compound & space group & functional & result \\
\hline
SrMn(SeO₄)₂ & R-3, #148 & ML-HSE06 & refractive index 1.7 \\
Hf₂TiS₆ & Pbam, #55 & ML-r²SCAN & Young's modulus 55 GPa \\
Pnnm RuP2(101) on Fm-3m Ar(100) & - & ML-r2SCAN+rVV10 & shortest distance across 3.5 Å \\
CoCrO₄ (cobalt(II) chromate) & Cmcm, #63 & ML-r2SCAN+U & mean field temperature 35 K \\